| Formula | Space group | System | Theory | Remark | (1+/0) charge transition level above the VBM [eV] |
|---|---|---|---|---|---|
| Mg$_{3}$Zn$_{2}$CdSe$_{4}$O$_{2}$ | P$\bar{4}$2c | O$_\text{Zn}$ | ML-DD-RSH-CAM | further charges may be stable | 0.93 |